Estimates from a network trained on simulations for known or invented materials (not first-principles results)

According to ML-r2SCAN, Tb6ScMg22 (Fm-3m) has a shear modulus of 23.5 GPa.

According to ML-r2SCAN+U, WO3N2H4 (P3221) (remark: without LO-TO splitting) has a highest zone-center phonon frequency of 3476 cm⁻¹.